GaTiAg₂ (P4/mmm) / ML-r2SCAN / Im ε_inter at ħω = 0.5 eV 44.7
Sn₆Ta₆Zr (P6/mmm) / ML-r2SCAN / Im ε_inter at ħω = 0.5 eV 60
PdRu₉Ti₂ (P1) / ML-r2SCAN / Im ε_inter at ħω = 0.5 eV 175
Al₂In₂Zn₆Sr (C2/m) / ML-r2SCAN / Im ε_inter at ħω = 0.5 eV 128